Estimates, from a fitted model

# ML-estimated enthalpy of formation ΔH_f [eV/atom]; ML-estimated Debye temperature [kelvin]; ML-estimated volume per atom [Å³]; ML-estimated bulk modulus [GPa]
Al₉Ni₃Yb: -0.48, 513, 15.81, 110
GeP₄: -0.05, 352, 19.30, 39.7
Gd₂SSe₂: -2.23, 241, 25.0, 69
europium(II) bromide: -2.38, 162, 31.8, 28.8
HfAl₀.₂₃₅P₀.₇₀₅ (#225): -1.20, 349, 17.33, 156
ClORb₃: -1.60, 181, 30.5, 20.1
Ga₂₁Pt₈: -0.50, 289, 16.65, 124
Cu3TeSe2: -0.16, 196, 20.2, 46.1